Output of a DFT surrogate (not calculations).

[ML-HSE06+D3] Na3CeSc2S6 (C2/m) (remark: without LO-TO splitting): top optical phonon = 336 cm⁻¹
[ML-HSE06] HgCd2SeS2 (Cmc21), F on Se's site (remark: further charges may be stable): transition level above valence band (+1/0) = 1.38 eV
[ML-r2SCAN+rVV10] TaAgSe2 (Pbca): energy of formation = -0.59 eV per atom
[ML-r2SCAN+rVV10] trigonal Pr2O3(0001) deposited on rhombohedral YOF(0001) (remark: this method failed a lab check): work of separation = 1.46 J/m²